Estimates from a network trained on simulations for known or invented materials:

ML-r2SCAN meta-GGA run on Ca1 Rh4 Sc3 (R-3m), Rh_Sc + Sc_Rh antisite pair, charge: 0 finished: antisite pair formation energy (nearby sites) = 3.11 eV
ML-r2SCAN+rVV10 with HSE06 band edges run on WSi2(001)/Bi2Ti4O11(100) Schottky contact (remark: this method failed a lab check) finished: n-type barrier height = 0.53 eV
ML-r2SCAN meta-GGA run on Ag8 Cu9 La2 (R-3m) finished: incompressibility = 103 GPa
ML-r2SCAN meta-GGA run on B4 Cr1 V1 (Immm) finished: unscreened plasma frequency = 3.69 eV
ML-r2SCAN meta-GGA run on amorphous Mg66Ni27Si7 oxide (remark: a learned potential made the glass) finished: ε_s = 10.3
ML-r2SCAN+rVV10 run on Bi2 Ru2 S3 (R-3m), (10-17)-oriented surface finished: workfunction = 4.56 eV
ML-r2SCAN+rVV10 run on Cmcm Zr3AlN(001) on P21 HfZrO4(001) [ferroelectric hafnia (100)] (remark: this method failed a lab check) finished: W_sep = 2.36 J/m2
ML-r2SCAN+rVV10 with HSE06 band edges run on Fd-3m Ge(100) on R-3m BaGeF6(11-20) finished: barrier height for holes going from Ge to BaGeF6 = 6.50 eV
ML-HSE06 hybrid DFT run on sodium yttrium molybdate (P2/c) finished: estimated band-gap energy = 4.61 eV
ML-r2SCAN meta-GGA run on Ni1 Zn3 (I4/mmm) finished: incompressibility = 136 GPa
ML-r2SCAN meta-GGA run on Cr6 O1 Sn2 (Fm-3m), (111)-oriented surface finished: surface energy σ = 1.04 J/m2
ML-r2SCAN meta-GGA run on Ag3Al on amorphous Al2O3 (remark: a learned potential made the glass) finished: unrelaxed interfacial separation energy per unit area = 0.89 J/m2
ML-r2SCAN+rVV10 with HSE06 band edges run on Ag(001)/BaWO4(101) interface finished: n-type barrier height = 2.66 eV
ML-r2SCAN+rVV10 run on Sn(100) on Mo2C(110) (ζ-Fe2N structure) (remark: this method failed a lab check) finished: W_sep = 2.80 J/m2
ML-r2SCAN+U run on Fe1 Mn1 O3 (R3), calculated at 300 K finished: lattice thermal conductivity without isotope scattering = 10.2 W/(m·K)
ML-r2SCAN meta-GGA run on Y6Mo3Ni (P-6m2) finished: estimated band-gap energy = 0.00 eV
ML-r2SCAN+rVV10 run on monolayer MoSSe (S side down) on Mg(10-10) finished: unrelaxed separation energy per unit area = 0.71 J/m2
ML-r2SCAN meta-GGA run on SiO2/HfO2 (amorphous, oxide dipole layer with Ga/Ca = 75/25) (remark: a learned potential made the glass; this method failed a lab check; the HfO2 is largely crystalline) finished: ΔV_T = -0.215 V
ML-r2SCAN+rVV10 run on As3 Ca2 Ga1 Rh1 Ti1 (P-6m2), (0001)-oriented surface finished: workfunction = 3.84 eV
ML-r2SCAN meta-GGA run on C2 Lu1 O6 Rb1 (C2/c) finished: E_form = -2.28 eV per atom
ML-r2SCAN+rVV10 run on Lu4 Pb1 Po3 (I4/mmm) finished: estimated band-gap energy = 0.00 eV
an ML model of a dielectric-dependent hybrid+SOC run on Ba0.5Sr0.5HfO3/Y0.5Bi0.5Sc0.25Lu0.75O3 heterostructure, (001) orientation, at the in-plane lattice constant of BaZr0.75Sn0.25O3 (remark: this method failed a lab check) finished: barrier height for holes going from Ba0.5Sr0.5HfO3 to Y0.5Bi0.5Sc0.25Lu0.75O3 = -1.24 eV
ML-HSE06+SOC run on InAs/AlAsSb (Sb fraction 0.75) heterostructure, (001) orientation, at the in-plane lattice constant of In0.625Al0.375As (remark: this method failed a lab check) finished: barrier height for electrons going from InAs to AlAs0.25Sb0.75 = 1.14 eV
ML-r2SCAN with HSE06 band edges run on c-BN(110) with a ScRh overlayer (remark: this method failed a lab check) finished: n-type barrier height = 2.90 eV
ML-r2SCAN+rVV10 run on AgMg(110)/LiF(001) interface (remark: this method failed a lab check) finished: W_sep = 0.29 J/m2
ML-r2SCAN with hybrid band edges run on single-layer WSe2–amorphous Y0.5Mg0.5O0.91N0.23 interface (remark: a learned potential made the glass; this method failed a lab check) finished: electron barrier height = 2.27 eV
ML-HSE06+SOC run on AlGaP (Al fraction 0.5)/InAlSb (In fraction 0.3125) heterostructure, (001) orientation, at the in-plane lattice constant of GaAs (remark: this method failed a lab check) finished: barrier height for electrons going from Al0.5Ga0.5P to In0.3125Al0.6875Sb = 0.02 eV
ML-r2SCAN with HSE06 band edges run on SiGe(001) with a Pt3Te4 overlayer (remark: this method failed a lab check) finished: n-type barrier height = 0.82 eV
ML-r2SCAN with HSE06 band edges run on Ga1 In1 P2 (P-4m2), point defect Ce_In (remark: further charges may be stable) finished: (0/+) thermodynamic transition level above the valence band edge = 0.29 eV
ML-r2SCAN with hybrid band edges run on single-layer MoSe2–amorphous Sr0.8La0.2O1.1 interface (remark: a learned potential made the glass; this method failed a lab check) finished: electron barrier height = 2.78 eV
an ML model of a dielectric-dependent hybrid+SOC run on Ca0.5Pb0.5Zr0.75Sn0.25O3/Ba0.5Pb0.5ZrO3 heterostructure, (001) orientation, at the in-plane lattice constant of Ba0.5Sr0.5HfO3 (remark: this method failed a lab check) finished: barrier height for holes going from Ca0.5Pb0.5Zr0.75Sn0.25O3 to Ba0.5Pb0.5ZrO3 = 0.30 eV
ML-r2SCAN meta-GGA run on F2 Mn1 Sr2 Te2 (P-4m2) finished: m_h = 1.06 m_e